ML-DFT-r2SCAN gives Nb5Si4(101) surface in Pnma a vacuum work function of 4.29 eV.
ML-DFT-r2SCAN predicts that SnNiSr3(103) surface in Pnma has a vacuum work function of 2.60 eV.
ML-DFT-r2SCAN predicts that the (100) surface of Y2RuAl in Amm2 has a vacuum work function of 2.83 eV.
ML-r2SCAN+rVV10 predicts that GaZr2(11-22) surface in P63/mmc has a vacuum work function of 3.84 eV.
ML-DFT-r2SCAN gives ZnBaGe(0001) surface in P63/mmc a vacuum work function of 1.37 eV.
ML-DFT-r2SCAN predicts that the (001) surface of Zr2Ti3Ge4 in P21/c has a vacuum work function of 3.69 eV.
ML-r2SCAN+rVV10 predicts that PdScSb2(010) surface in Cmcm has a vacuum work function of 4.68 eV.
ML-DFT-r2SCAN predicts that the (21-30) surface of MgTa2Ga in P63mc has a vacuum work function of 3.90 eV.